Surrogate-model predictions

ML-estimated r2SCAN+rVV10 gives monoclinic Ga2Se3(010) grown on rhombohedral YOF(0001) a work of separation of 0.34 J/m².

ML-estimated r2SCAN+rVV10 predicts that cubic NaBr(100) grown on rhombohedral LiRhO2(10-14) has a work of separation of 0.58 J/m².

ML-estimated r2SCAN+rVV10 predicts that orthorhombic HfGeTe4(010) grown on cubic Ge(110) has a work of separation of 0.64 J/m².

ML-estimated r2SCAN+rVV10 predicts that Fm-3m Pd(100) on P4/nmm SmSF(001) (remark: this method failed a lab check: work of separation) has a work of separation of 2.05 J/m².

ML-estimated r2SCAN+rVV10 gives hexagonal Tc(10-11) grown on tetragonal Nb4N5(100) a work of separation of 3.29 J/m².

ML-estimated r2SCAN+rVV10 predicts that R-3c Ti2O3(01-12) on Fm-3m MgS(100) (remark: this method failed a lab check: work of separation) has a work of separation of 1.79 J/m².

ML-estimated r2SCAN+rVV10 predicts that cubic Fe(110) grown on hexagonal Ta4AlC3(0001) has a work of separation of 5.05 J/m².

ML-estimated r2SCAN+rVV10 gives cubic TiRu(111) grown on trigonal Ti3O(0001) a work of separation of 5.02 J/m².

ML-estimated r2SCAN+rVV10 predicts that cubic ThN(111) grown on orthorhombic AuSn4(001) has a work of separation of 2.44 J/m².

ML-estimated r2SCAN+rVV10 predicts that I4/mmm VNi3(101) on R-3m RbNdSe2(0001) (remark: this method failed a lab check: work of separation) has a work of separation of 0.58 J/m².

ML-estimated r2SCAN+rVV10 gives Cmcm TiSi2(010) on Fd-3m LaRh2(100) a work of separation of 3.78 J/m².

ML-estimated r2SCAN+rVV10 predicts that hexagonal Mo2GaC(0001) grown on P-Ti3AlC(111) has a work of separation of 6.11 J/m².